These calculated values have been blurred a little, so none is exact.

If approximate hybrid DFT (HSE06) is used for In on Si's site next to interstitial Fe in diamond cubic Si (Fd-3m), the resulting binding energy E$_b$ for neutral defects (positive if bound) is about 0.73 eV.
Result for a defect pair of Si on the Hf site and W on the Hf site in baddeleyite-type HfO$_2$, approximate hybrid DFT (HSE06) level, binding energy E$_b$ for neutral defects (positive if bound): 0.06 eV.
The short answer is that the approximate hybrid DFT (HSE06) binding energy E$_b$ for neutral defects (positive if bound) for a defect pair of the N interstitial and the N interstitial in monoclinic HfO$_2$ (#14) (remark: N_i can rearrange into a lower defect) is 3.2 eV.
The short answer is that the approximate hybrid DFT (HSE06) binding energy E$_b$ for neutral defects (positive if bound) for a defect pair of a Ga-on-Sb antisite defect and the H interstitial in cubic GaSb (remark: Ga_Sb(0) may not be converged) is 1.91 eV.
When a defect pair of Al on the B site and a N vacancy defect in h-BN is treated with approximate hybrid DFT (HSE06), the binding energy E$_b$ for neutral defects (positive if bound) is 2.62 eV.
In the approximate hybrid DFT (HSE06) description of a defect pair of Sc on the Hf site and Ta on the Hf site in monoclinic HfO$_2$ (#14), the binding energy E$_b$ for neutral defects (positive if bound) is about 4.4 eV.
If approximate hybrid DFT (HSE06) is used for C on Ga's site next to Fe on Ga's site in wurtzite GaN (P63mc), the resulting binding energy E$_b$ for neutral defects (positive if bound) is 1.24 eV.
With approximate hybrid DFT (HSE06), the binding energy E$_b$ for neutral defects (positive if bound) for a defect pair of a substitutional Pt impurity and the H interstitial in Si-I is about 1.62 eV.
With approximate hybrid DFT (HSE06), the binding energy E$_b$ for neutral defects (positive if bound) for a defect pair of Be on the Ga site and Se on the As site in zincblende GaAs is about 1.65 eV.
With exchange and correlation described by approximate hybrid DFT (HSE06), the binding energy E$_b$ for neutral defects (positive if bound) for a defect pair of Mg on the Si site and Mg on the Si site in 4H-SiC (remark: Mg_Si–Mg_Si can rearrange into a lower defect) is about 0.55 eV.
The short answer is that the approximate hybrid DFT (HSE06) binding energy E$_b$ for neutral defects (positive if bound) for a defect pair of a La vacancy defect and the H interstitial in rhombohedral perovskite LaAlO$_3$ (remark: the host may rearrange around v_La–H_i(0)) is about 6.62 eV.
The approximate hybrid DFT (HSE06) functional places the binding energy E$_b$ for neutral defects (positive if bound) for a defect pair of a substitutional Ga impurity and the Mn interstitial in c-Si at 1.70 eV.
Evaluating the binding energy E$_b$ for neutral defects (positive if bound) for a defect pair of Ti on the Si site and the H interstitial in 4H-SiC (#186) with approximate hybrid DFT (HSE06) gives about 1.49 eV.
For the binding energy E$_b$ for neutral defects (positive if bound) of a defect pair of S on the O site and Si on the Ga site in β-Ga$_2$O$_3$, approximate hybrid DFT (HSE06) yields about -0.72 eV.
